Surrogate-model predictions

ML-estimated DFT-HSE06 gives a V_{Hf}-Kᵢ pair in monoclinic hafnia (space group P2₁/c, no. 14) a binding energy for neutral defects (positive means attraction) of 6.07 eV.
surrogate DFT-HSE06 predicts that a P_{Al}-Naᵢ pair in α-aluminum oxide (space group R3̄c, no. 167) has a binding energy for P_{Al}× + Naᵢ• ⇌ (P_{Al}-Naᵢ)• (positive means attraction) of 0.55 eV.
ML-estimated DFT-HSE06 predicts that P on C's site next to a vacancy of C in 3C-SiC (space group F-43m) (remark: shallow levels aren't counted) has an ε(0/1+) − E_v of 2.09 eV.